Surrogate-model predictions for possibly hypothetical materials (not simulated directly).

## WTa2Y4Ba3O14 in P-3m1, temperature: 300 K
ML-r²SCAN+U results
monoisotopic lattice thermal conductivity: 3.7 W/mK

## Mg4Sr3Ge4 in Immm
ML-DFT-r2SCAN results
compression modulus: 48.7 GPa

## PdSc4(310) in I4/m
ML-DFT-r2SCAN results
work function Φ: 3.48 eV

## Rh2Si/InP(110) Schottky contact
ML-DFT-r2SCAN results
interface energy: 0.77 J/m2

## Au6La5Ca in Immm
ML-DFT-r2SCAN results
shear modulus of elasticity: 19.3 GPa

## Ti5Sn3/GaP(001) Schottky contact
ML-r²SCAN with HSE06 band edges results
remark: this method failed a lab check
barrier height ΦBn: 1.12 eV

## Fd-3m Y2Ti2O7(110) on I-42d CuGaTe2(110)
ML-r²SCAN+rVV10 results
remark: this method failed a lab check
interface separation energy: 0.47 J/m2

## InZr(100) in P4/mmm
ML-DFT-r2SCAN results
work function Φ: 4.16 eV

## CdSO3(H2O) in bilayer form
ML-r²SCAN+rVV10 results
remark: this method failed a lab check
separation work: 0.349 J/m2

## VTi2Rh2In3 in Amm2
ML-DFT-r2SCAN results
shear modulus of elasticity: 61 GPa

## Hf2SnO6 in P-31m, (0001) surface
ML-r²SCAN+rVV10 results
ionisation energy: 7.83 eV

## Y2MnNi4Ge3 in P-4m2
ML-DFT-r2SCAN results
plasma frequency: 2.83 eV